Formula, Space group, Method, Result
MoFr3H7, Fmm2, ML-r²SCAN, average electron effective mass 0.97 mₑ
Sn3PdSr3, C2/m, ML-r²SCAN, formation enthalpy -0.78 eV per atom